Values estimated by a neural network for possibly hypothetical materials

| Compound | Space group | Method | Imaginary part of the interband dielectric function at 1.25 eV |
|---|---|---|---|
| zirconium iridium germanide Zr2Ir3Ge | Ibam, #72 | ML-r²SCAN | 27.8 |
| yttrium manganese fluoride YMn2F12 | P-62m, #189 | ML-r²SCAN | 0.333 |
| Ti4AgBi intermetallic | P4/mcc, #124 | ML-r²SCAN | 32.0 |
| BaIn9Sn3Ru6Pt | I-4m2, #119 | ML-r2SCAN+rVV10 | 18.3 |
| Nb7Rh intermetallic | I4/mmm, #139 | ML-r²SCAN | 48.5 |
| Sr2AuAl3 intermetallic | Fmmm, #69 | ML-r²SCAN | 23.0 |
| Y8Pd3Ir2 intermetallic | Cmmm, #65 | ML-r²SCAN | 25.5 |
| Mg5Ag6In intermetallic | Immm, #71 | ML-r²SCAN | 10.3 |
| barium iridium germanide Ba2Ir5Ge3 | P-4m2, #115 | ML-r²SCAN | 26.9 |
| tantalum nickel antimonide TaNi2Sb2 | Pnma, #62 | ML-r2SCAN+rVV10 | 19.0 |
| Hf4AlZn6NiSn2 | Cmmm, #65 | ML-r²SCAN | 29.6 |
| Ag3Si | Pmmn | ML-r²SCAN | 21.6 |